Surrogate-model predictions

Compound, Space group, Case, Method, Remark, Result
3C-SiC, -, As_Si-F_i pair, estimated HSE06, shallow levels aren't counted, ε(+2/0) above the valence band maximum 0.36 eV
LaAlO3, R-3c, "interstitial sulfur diffusion, rhombohedral, charge -2", ML-HSE06, -, migration barrier 1.26 eV
polar orthorhombic HfO2, -, fluorine atom occupying an oxygen site beside carbon substituting for hafnium, ML-estimated HSE06, shallow levels aren't counted, +2/+1 thermodynamic level below the CBM 5.23 eV
wurtzite GaN, -, complex of Ta substituting for Ga and a Ni atom at an interstitial site, ML-predicted HSE06, -, binding energy (attraction positive) for Ta_Ga(+2) + Ni_i(0) → Ta_Ga–Ni_i(+2) 0.21 eV
α-Al2O3, R-3c, vacancy of Al next to interstitial Cu, estimated HSE06, -, binding energy evaluated at mid-gap 2.83 eV
SrTiO3, I4/mcm, "W migration by the interstitial mechanism, tetragonal, charge +4", surrogate r2SCAN, -, migration barrier 2.56 eV
c-BN, -, nearest-neighbor pair of a Co_i interstitial and a S atom occupying a N site, surrogate HSE06, -, binding energy (positive if they attract) (S_N(+1) + Co_i(+2) → S_N–Co_i(+3)) -1.95 eV
diamond cubic Si, Fd-3m, H on Si's site next to P on Si's site, ML-HSE06, shallow levels aren't counted, ε(0/-1) referenced to the valence band edge 0.96 eV
beta-Ga2O3, C2/m, vacancy left by a missing Ga atom and the K_i defect on neighbouring sites, surrogate HSE06, -, "energy lowering upon pairing, v_Ga(-2) + K_i(+1) → v_Ga–K_i(-1) 2.36 eV"
GeO2, -, "I atom at an interstitial site in charge state +3, α-quartz", estimated r2SCAN, -, migration enthalpy 1.07 eV
"Hf0.5Zr0.5O2 in hafnia's polar orthorhombic form, with Hf and Zr in alternate (001) planes", -, In on the Hf sublattice with an interstitial C atom as its nearest neighbour, ML-predicted HSE06, shallow levels aren't counted, ε(-3/-4) − E_V 5.49 eV
α-quartz SiO2, -, Sr-on-Si substitution and Nb substituting for Si on neighbouring sites, ML-HSE06, shallow levels aren't counted, transition level above valence band (0/-1) 2.64 eV
2H-AlN, -, substitutional As on the N site in the first coordination shell of the V_Al defect, ML-predicted HSE06, -, binding energy associated with As_N(0) + v_Al(0) → As_N–v_Al(0) 4.35 eV
HfSiO4, I41/amd, Fe_Hf-Cl_i pair, ML-estimated HSE06, shallow levels aren't counted, thermodynamic charge transition level (0/-1) from the valence band 3.42 eV
InGaAs2, P-4m2, "migration of interstitial palladium, ordered zinc-blende, charge +1", ML-estimated r2SCAN, -, migration barrier 0.28 eV
zinc-blende GaAs, -, complex of O on the As sublattice and one Ag atom in place of a host Ga atom at nearest-neighbour separation, ML-HSE06, -, binding energy (attraction positive) for Ag_Ga(-1) + O_As(+1) → Ag_Ga–O_As(0) 1.22 eV
zinc-blende GaP, F-43m, complex of Cl substituting for P and a Ga vacancy, ML-estimated HSE06, -, binding energy in the neutral charge state 4.32 eV
zinc-blende InP, -, first-neighbour pair formed by Ga at a site normally held by P and Ga on the P sublattice, ML-HSE06, -, binding energy for Ga_P(0) + Ga_P(0) → Ga_P–Ga_P(0) 0.85 eV
C, Fd-3m, interstitial C atom directly beside the Te_C substitutional defect, ML-HSE06, -, association energy for Te_C(0) + C_i(0) → Te_C–C_i(0) 5.04 eV